# ML estimates for known or invented materials

CaAu6In2Al2 [C2/m] | ML-r2SCAN | Im ε<sub>inter</sub> at ħω = 2 eV 18.3
molybdenum oxide Mo<sub>3</sub>O<sub>8</sub> [Cmmm] | ML-r²SCAN+rVV10 | theoretical density 4.89 g/cm^3
HfZn<sub>7</sub>Cr<sub>2</sub>Hg<sub>10</sub>S<sub>22</sub> [R3] | ML-r2SCAN | d(log moment)/d(log volume) 0.19
non-crystalline Si–Al–Ba–O–N (21.2 at.% Si, 13.7 at.% Al, 9.3 at.% Ba, 22.9 at.% O and 32.9 at.% N) | ML-r²SCAN+rVV10 (remark: a learned potential made the glass) | mean cation coordination number 4.75
Co3As2 [P-4m2] | ML-r2SCAN | L* 77.7
strontium rhodium palladium germanide Sr<sub>3</sub>Rh<sub>2</sub>Pd<sub>2</sub>Ge<sub>4</sub> [P-3m1] | ML-r²SCAN+rVV10 | ħω_p (intraband, unscreened) 4.37 eV
intermetallic Ti<sub>6</sub>PtBi [Pm-3] | ML-r2SCAN | N(E<sub>F</sub>) with SOC 0.69 per eV per atom
intermetallic Sr<sub>2</sub>ZnSn<sub>3</sub> [P6<sub>3</sub>/mmc] | ML-r2SCAN | absorption cross section per particle volume (C<sub>abs</sub>/V) for a small sphere immersed in water, 400 to 700 nm 10.9 μm²/μm³
Sr<sub>3</sub>La<sub>4</sub>Te<sub>2</sub>O<sub>4</sub>F<sub>6</sub> [P-1], for T = 300 K | ML-r2SCAN | percent 4-phonon contribution to τ⁻¹ of heat-carrying phonons 7.0
Ag2Ni3F8 [C2/m] | ML-r2SCAN | phonon contribution to the static permittivity 2.93
BaHf6Cd2Cu3P12 [P21/m] | ML-r2SCAN | product of resistivity and electron mean free path along the most favourable axis 27.0 ×10⁻¹⁶ Ω m²
barium lanthanum indium sulfide Ba<sub>3</sub>LaInS<sub>6</sub> [R-3c] | ML-r²SCAN+rVV10 shifted to the HSE06 gap | direct-transition absorption onset at α = 10 × 10⁴ cm⁻¹ 3.81 eV
PtIn<sub>2</sub>GeS<sub>5</sub> [P4/mmm] | ML-r²SCAN+rVV10 | c<sub>v</sub> at 298 K 0.310 J g⁻¹ K⁻¹
Tl<sub>12</sub>S<sub>2</sub>Br<sub>6</sub>O [P1] | ML-r²SCAN+rVV10 shifted to the HSE06 gap | Δn at 589 nm 0.239
intermetallic Sc<sub>5</sub>Ni<sub>4</sub>Al [P4/mmm] | ML-r2SCAN | Θ<sub>D</sub> 408 K
intermetallic V<sub>6</sub>NbGa [Pm-3] | ML-r2SCAN | L* 81.8
Ca<sub>3</sub>Al<sub>2</sub>Si<sub>3</sub>O<sub>12</sub> [P2<sub>1</sub>/c] | ML-r²SCAN with spin–orbit coupling | hole-band spin splitting 0.00 meV
Li<sub>2</sub>Y<sub>3</sub>MnB<sub>2</sub>Sb [Cm] | ML-r2SCAN | B 62 GPa
silver palladium platinum sulfide Ag<sub>2</sub>PdPt<sub>3</sub>S<sub>8</sub> [C2/c] | ML-r2SCAN | average volume per atom 19.4 Å³/atom
La<sub>12</sub>V<sub>6</sub>In<sub>15</sub>Sn<sub>4</sub>Rh<sub>3</sub> [Amm2] | ML-r2SCAN | Im ε<sub>inter</sub> at ħω = 3 eV 14.5
PtBr3Cl [Imma] | ML-r²SCAN+rVV10 | effective electron mass in the c direction 0.81 m₀
lithium yttrium selenide LiYSe<sub>2</sub> [R-3m] | ML-r2SCAN | vibrational Helmholtz free energy at 100 K 22.6 meV atom⁻¹
Mn7Ge2Te2 [Imm2] | ML-r2SCAN | formation energy E<sub>f</sub> calculated with spin–orbit coupling (SOC) -0.22 eV atom⁻¹
barium calcium selenide BaCaSe<sub>2</sub> [P6<sub>3</sub>/mmc] | ML-HSE06 | estimated smallest same-k valence-to-conduction gap with SOC 3.06 eV